Within ML-r2SCAN+U+rVV10, orthorhombic GaOF (space group #63) is found to have a hole eff. mass of 1.6 m_e.

Tl2SnBi2Se6 (space group P-3) was studied in ML-HSE06 with spin-orbit coupling where it matters, averaged at 300 K, where its HSE06 mean hole effective mass mh* equals 0.5 m_e.

amorphous C75Sr25 oxide was studied in ML-r2SCAN (remark: a learned potential made the glass), where its low-frequency dielectric constant equals 7.3.

Within ML-r2SCAN with HSE06 band edges, V_Mg in trigonal Mg2Cu2Ca3As4 (space group #164) (under the most favorable growth conditions for the defect) (remark: further charges may be stable) is found to have a defect formation enthalpy with the Fermi energy at midgap of -0.3 eV.

the KNbxSb1−xO3 (x = 0.25)/BaSnxGe1−xO3 (x = 0.5) heterojunction, pseudomorphic on PrScO3(001) was studied in an ML model of a dielectric-dependent hybrid with spin–orbit coupling (remark: this method failed a lab check), where its VBM of KNb0.25Sb0.75O3 relative to BaSn0.5Ge0.5O3 equals -0.2 eV.

Within an ML model of a dielectric-dependent hybrid with spin–orbit coupling, β-Ga2O3/β-AlIn0.25Ga0.75O3 on β-Al0.5Ga1.5O3(001) (remark: this method failed a lab check) is found to have a CBM of β-AlIn0.25Ga0.75O3 relative to β-Ga2O3 of 0.5 eV.

A (0001)-oriented surface of hexagonal Al2InAu2 (space group #194) was studied in ML-r2SCAN, where its work function Φ equals 4.1 eV.

antifluorite Ca2Si was studied in ML-r2SCAN (remark: without LO-TO splitting), where its ω_max(Γ) equals 219 cm-1.